A fitted model's guesses for known or invented materials:

With ML-r2SCAN, we obtain for CdZnSi2As4 in I-4 (remark: without LO-TO splitting) a highest optical phonon frequency at Γ of 393 1/cm.

With ML-r²SCAN+rVV10, we obtain for InSn5SbSe5 in P6_3/mmc (remark: without LO-TO splitting) a highest optical phonon frequency at Γ of 176 1/cm.

With ML-r2SCAN, we obtain for Ba3Bi2NF9 in C2/c (remark: without LO-TO splitting) a highest optical phonon frequency at Γ of 586 1/cm.

With ML-r²SCANh, we obtain for Na3Nd3W2O12 in P1 (remark: without LO-TO splitting) a highest optical phonon frequency at Γ of 874 1/cm.

Calculations on Mn3Pd20As6 in Fm-3m with ML-r2SCAN (remark: without LO-TO splitting) yield a highest optical phonon frequency at Γ of 258 1/cm.

With ML-r²SCAN+rVV10, we obtain for In16Ga8Sb3As21 in F-43m (remark: without LO-TO splitting) a highest optical phonon frequency at Γ of 249 1/cm.

Calculations on BaSrZrO4 in I4mm with ML-r2SCAN (remark: without LO-TO splitting) yield a highest optical phonon frequency at Γ of 602 1/cm.

Calculations on CsCeZnSe2S in Fm-3m with ML-r2SCAN (remark: without LO-TO splitting) yield a highest optical phonon frequency at Γ of 293 1/cm.

Calculations on CdTe in I4/m with ML-r2SCAN (remark: without LO-TO splitting) yield a highest optical phonon frequency at Γ of 165 1/cm.

Calculations on C16H17N3O2 in P-1 with ML-r²SCAN+rVV10 (remark: without LO-TO splitting) yield a highest optical phonon frequency at Γ of 3222 1/cm.

Calculations on KAuI3 in C2/m with ML-r²SCAN+rVV10 (remark: without LO-TO splitting) yield a highest optical phonon frequency at Γ of 187 1/cm.

With ML-r2SCAN, we obtain for La2RhSbO7 in Imma (remark: without LO-TO splitting) a highest optical phonon frequency at Γ of 693 1/cm.

Calculations on Rb2CdSnSe4 in I-42m with ML-HSEsol (remark: without LO-TO splitting) yield a highest optical phonon frequency at Γ of 246 1/cm.

Calculations on Rb4Mn3ZrO2F10 in P4/mmm with ML-PBEsol+U (remark: without LO-TO splitting) yield a highest optical phonon frequency at Γ of 620 1/cm.

With ML-r2SCAN, we obtain for Ca2(O2)Br2 in C2/m (remark: without LO-TO splitting) a highest optical phonon frequency at Γ of 855 1/cm.

With ML-r²SCAN+rVV10, we obtain for AgCrTe2Se6 in R3 (remark: without LO-TO splitting) a highest optical phonon frequency at Γ of 238 1/cm.

Calculations on NbCoGa in P-62m with ML-r2SCAN (remark: without LO-TO splitting) yield a highest optical phonon frequency at Γ of 287 1/cm.

With ML-r2SCAN, we obtain for CdBe2N2 in R-3m (remark: without LO-TO splitting) a highest optical phonon frequency at Γ of 875 1/cm.

Calculations on Ge2Hf3O6(O2) in P2_1/m with ML-r²SCAN0 (remark: without LO-TO splitting) yield a highest optical phonon frequency at Γ of 833 1/cm.

With ML-r²SCAN+U+rVV10, we obtain for Pd3MoO8 in R-3m (remark: without LO-TO splitting) a highest optical phonon frequency at Γ of 657 1/cm.

With ML-r2SCAN, we obtain for BaY2O4 in Cmcm (remark: without LO-TO splitting) a highest optical phonon frequency at Γ of 578 1/cm.

With ML-r²SCAN+U, we obtain for Cr2MoO6 in C2/c (remark: without LO-TO splitting) a highest optical phonon frequency at Γ of 869 1/cm.

Calculations on Cd4Te3S in Pmn2_1 with ML-HSEsol (remark: without LO-TO splitting) yield a highest optical phonon frequency at Γ of 269 1/cm.

With ML-r²SCAN+rVV10, we obtain for K4Nb3NF20 in Pna2_1 (remark: without LO-TO splitting) a highest optical phonon frequency at Γ of 1019 1/cm.

Calculations on Bi3SbRh4S12 in P63mc with ML-r²SCAN+rVV10 (remark: without LO-TO splitting) yield a highest optical phonon frequency at Γ of 358 1/cm.

With ML-r²SCAN+D4, we obtain for Cd(OH)2 in P-3m1 (remark: without LO-TO splitting) a highest optical phonon frequency at Γ of 3775 1/cm.

Calculations on Rb3Si(NO3)F6 in P6_3/mmc with ML-r2SCAN (remark: without LO-TO splitting) yield a highest optical phonon frequency at Γ of 1375 1/cm.

Calculations on NiFeTe2 in P-4m2 with ML-r²SCAN+rVV10 (remark: without LO-TO splitting) yield a highest optical phonon frequency at Γ of 236 1/cm.

Calculations on monoclinic Y2MoO6 with ML-r2SCAN (remark: without LO-TO splitting) yield a highest optical phonon frequency at Γ of 883 1/cm.

With ML-r2SCAN, we obtain for Tb5Sc5P8Se2 in P4/mmm (remark: without LO-TO splitting) a highest optical phonon frequency at Γ of 344 1/cm.

Calculations on K2Hf(SeO4)2·2H2O in P-1 with ML-r²SCAN+U (remark: without LO-TO splitting) yield a highest optical phonon frequency at Γ of 3734 1/cm.

With ML-r2SCAN, we obtain for Ti14Sn2O3 in C2/m (remark: without LO-TO splitting) a highest optical phonon frequency at Γ of 492 1/cm.